Estimates only: a machine-learned model predicted what each named method would give, and no value below is a calculation or measurement. Some random noise has been added.

The association energy (energy released on pairing, with all species neutral) that surrogate HSE06 assigns to Ge (Fd-3m) with the Cu interstitial sitting right next to one Cl atom in an interstitial position is 0.6 eV.
Checked the surrogate HSE06 defect-pair binding energy (all species neutral, positive for attraction) for one Ti atom in an interstitial position adjacent to Ge at a site normally held by B in bulk hexagonal BN and got about 2.6 eV.
Applied to Bi(0001) deposited over 1.2e15 atoms/cm² of Si on In2O3(110) (bixbyite structure) (remark: not checked against measurements), surrogate r2SCAN gives the work of separation as about 0.4 J/m2.
The surrogate HSE06 number for the defect-pair binding energy (all species neutral, positive for attraction) of wurtzite ZnO with an interstitial Mo atom sitting right next to an extra Hf atom between lattice sites is 0.63 eV.
Q: What is the surrogate r2SCAN work of separation after relaxation for TiN(001) in contact with fluorite-type ThO2(110) across an interface containing 8.3 S atoms per square nanometre (remark: not checked against measurements)? A: 0.2 J/m².
[surrogate r2SCAN] The segregation energy (minimum dopant energy over interface sites minus its energy within the semiconductor) for substitutional Mg at the interface of Ge(111) with an overlayer of Hf5Ge3 (remark: an idealized interface) is about -0.9 eV.
Property: relaxed separation work; system: the interface between TiN(001) and TaN-ended ε-Fe2N-type Ta2N(-12-11) containing Mg impurities at 1.1e15 cm⁻² (remark: this method has passed no lab check, and failed one on pairs that react); surrogate r2SCAN+rVV10 value: 1.6 J/m².
For the interstitial binding energy (relative to the existing neutral cluster and a distant neutral interstitial, positive if bound) for the Cu interstitial held at a vacancy with three Zn on neighbouring lattice sites in Si (Fd-3m), the surrogate HSE06 value is 2.1 eV.
We consider RuAl(110) deposited over F at an areal density of 4.8 nm^-2 on CaF2(110) (fluorite structure) (remark: this method failed a lab check: a work of adhesion's change between two substrates), for which the surrogate r2SCAN+rVV10 relaxed interfacial work of separation is 0.9 J/m².
